Ba2SrCl6 in P21/c; ML-r2SCAN + SOC; spin-splitting parameter α of the valence band 0.000 eV Å
MgPbTi2O6 in No. 38; ML-r2SCAN + SOC; spin-splitting parameter α of the valence band 0.220 eV Å
Ca4H2Cl2O2STl2 in No. 14; ML-r2SCAN + SOC; spin-splitting parameter α of the valence band 0.000 eV Å
Sr9Bi2Te6 in No. 12; ML-r2SCAN + SOC; spin-splitting parameter α of the valence band 0.000 eV Å
Rb7B4S13 in C2/c; ML-r2SCAN + SOC; spin-splitting parameter α of the valence band 0.000 eV Å
Ba2Tl2VInSe4S4 in No. 2; ML-r2SCAN + SOC; spin-splitting parameter α of the valence band 0.000 eV Å
glaserite-type K1.5Na0.5MoO4 in No. 164; ML-r2SCAN + SOC; spin-splitting parameter α of the valence band 0.000 eV Å
CaTiCl6 in No. 12; ML-r2SCAN + SOC; spin-splitting parameter α of the valence band 0.000 eV Å
Sr3As2S8 in No. 164; ML-r2SCAN + SOC; spin-splitting parameter α of the valence band 0.000 eV Å
Rb3Mn2CuHgBr11 in Cm; ML-r2SCAN + SOC; spin-splitting parameter α of the valence band 0.120 eV Å
B24H16Br4As2O4 in No. 2; ML-r2SCAN + SOC; spin-splitting parameter α of the valence band 0.000 eV Å
Ag8GeTe6 in No. 33; ML-r2SCAN + SOC; spin-splitting parameter α of the valence band 0.336 eV Å
Ba4Te3S in R-3m; ML-r2SCAN + SOC; spin-splitting parameter α of the valence band 0.000 eV Å
basic copper phosphate in No. 2; ML-r2SCAN + SOC; spin-splitting parameter α of the valence band 0.000 eV Å
Ca2SnTe3 in No. 164; ML-r2SCAN + SOC; spin-splitting parameter α of the valence band 0.000 eV Å
ordered Cs0.5Na0.125K0.375H in No. 166; ML-r2SCAN + SOC; spin-splitting parameter α of the valence band 0.000 eV Å